# Output of a DFT surrogate for materials that may not exist

When trigonal Cr2 Ge1 Mo3 O9 (P-3c1) is calculated with ML-r2SCAN, the ε(0) is 15.4. When the (010) surface of AgScGeS3 (Cmcm) (from the bulk band edges) is calculated with ML-r2SCAN, the IP is 4.98 eV.